{"formula": "rhombohedral LaAlO3(11-20) with an orthorhombic TiSi(001) overlayer", "xc": "ML-r2SCAN+rVV10 with HSE06 band edges", "remark": "this method failed a lab check", "n-type Schottky barrier height [eV]": 1.20}
{"formula": "orthorhombic SrCaGe(100) with a tetragonal Ta3B2(110) overlayer", "xc": "ML-r2SCAN+rVV10 with HSE06 band edges", "remark": "this method failed a lab check", "n-type Schottky barrier height [eV]": 0.13}